Calculated results with some random noise added

bixbyite In2O3, nearest-neighbor pair of tungsten replacing an indium atom and silicon at an indium site by approximate HSE06 => binding energy when E_F lies at the conduction band's bottom 0.17 eV
HfZrO4 (Pc), La on Hf's site next to Ta on Hf's site, an ordered alloy by approximate HSE06 => binding energy associated with La_Hf(-1) + Ta_Hf(+1) → La_Hf–Ta_Hf(0) 0.01 eV
monoclinic Ga2O3, C_O-Cl_O complex by approximate HSE06 => binding energy (positive if they attract) (C_O(-2) + Cl_O(+1) → C_O–Cl_O(-1)) 1.2 eV
zinc-blende GaAs, Cu on Ga's site next to Ga on As's site by approximate HSE06 (remark: Cu_Ga–Ga_As(+2) can rearrange into a lower defect; Cu_Ga–Ga_As can rearrange into a lower defect) => energy lowering upon pairing, Cu_Ga(0) + Ga_As(+1) + h⁺ → Cu_Ga–Ga_As(+2) 2.42 eV
α-quartz SiO2, Ge in place of one Si atom paired with substitutional N on the O sublattice by approximate HSE06 => complex binding energy for total charge +2 0.15 eV
α-quartz GeO2 (P3121), oxygen vacancy paired with interstitial hydrogen by approximate HSE06 => binding energy evaluated at mid-gap 0.18 eV
MgO (Fm-3m), Ga_Mg-N_O complex by approximate HSE06 => energy lowering upon pairing, Ga_Mg(+1) + N_O(-1) → Ga_Mg–N_O(0) 0.9 eV
germanium, C_Ge-P_Ge pair by approximate HSE06 => pair binding energy (C_Ge(0) + P_Ge(+1) + e⁻ → C_Ge–P_Ge(0)) -0.6 eV
α-Al2O3, Ca_Al-Ga_Al complex by approximate HSE06 => binding energy (positive if they attract) (Ca_Al(+2) + Ga_Al(0) → Ca_Al–Ga_Al(+2)) -0.01 eV
CuAu-type InGaAs2, H interstitial beside substitutional Zn on the Ga sublattice, an ordered alloy by approximate HSE06 => Fermi-level-dependent binding energy at the conduction band's bottom 0.89 eV
hexagonal La2O3, Ge replacing a La atom next to a Ge atom occupying a La site by approximate HSE06 (remark: some electrons of Ge_La–Ge_La(-4) may be the host's own; Ge_La–Ge_La(-4) may not be converged; the host may rearrange around Ge_La–Ge_La(-4)) => binding energy evaluated at the conduction band's bottom -1.39 eV
monoclinic HfO2, Sr occupying one Hf site in the first coordination shell of Y at a site normally held by Hf by approximate HSE06 (remark: the host may rearrange around Sr_Hf–Y_Hf(0); the host may rearrange around Sr_Hf(+1)) => reaction energy gain for Sr_Hf(+1) + Y_Hf(-1) → Sr_Hf–Y_Hf(0) 0.71 eV
4H-SiC, Si monovacancy next to F on the C sublattice by approximate HSE06 (remark: v_Si can rearrange into a lower defect) => binding energy associated with F_C(+1) + v_Si(-1) → F_C–v_Si(0) 4.08 eV
wurtzite GaN (P63mc), first-neighbour pair formed by one Ge atom in place of a host Ga atom and substitutional Sn on the Ga site by approximate HSE06 => binding energy for all-neutral constituents 0.15 eV
hafnon (HfSiO4), single B atom replacing Si directly beside Y substituting for Hf by approximate HSE06 => complex binding energy, B_Si(0) + Y_Hf(-1) → B_Si–Y_Hf(-1) 0.6 eV
β-Si3N4, Si on N's site next to Ti on Si's site by approximate HSE06 (remark: some electrons of Si_N–Ti_Si(-3) may be the host's own) => binding energy (positive if they attract) (Si_N(-1) + Ti_Si(-2) → Si_N–Ti_Si(-3)) -0.04 eV
wurtzite AlN, N monovacancy immediately neighbouring an interstitial H atom by approximate HSE06 => complex binding energy with E_F at the conduction band's bottom 0.23 eV
cubic Sc2O3 (Ia-3), Zr on Sc's site next to a vacancy of Sc by approximate HSE06 => charge-neutral pair binding energy 3.94 eV
zinc-blende AlAs, interstitial H beside a missing Al atom by approximate HSE06 (remark: v_Al–H_i can rearrange into a lower defect; v_Al can rearrange into a lower defect) => complex binding energy for total charge -1 2.58 eV
InGaZnO4 (P2/m), vacancy on the In sublattice immediately neighbouring Li on the Zn sublattice, an ordered alloy by approximate HSE06 (remark: the host may rearrange around Li_Zn–v_In(-1); Li_Zn–v_In can rearrange into a lower defect) => Fermi-level-dependent binding energy at mid-gap 0.22 eV
cubic Y2O3, F_O substitutional defect immediately neighbouring H at an interstitial site by approximate HSE06 => binding energy associated with F_O(+1) + H_i(-1) → F_O–H_i(0) 0.34 eV
zinc-blende CdTe (F-43m), As on Te's site next to a vacancy of Cd by approximate HSE06 (remark: As_Te–v_Cd can rearrange into a lower defect) => complex binding energy with E_F at the conduction band's bottom -0.89 eV
zircon, ZrSiO4, Al_Si-Al_Si complex by approximate HSE06 => stabilization energy of the pair in Al_Si(0) + Al_Si(0) → Al_Si–Al_Si(0) 0.73 eV
monoclinic ZrO2 (P21/c), substitutional Ge on the Zr sublattice paired with an O interstitial by approximate HSE06 => energy released by the reaction Ge_Zr(0) + O_i(+2) → Ge_Zr–O_i(+2) 0.32 eV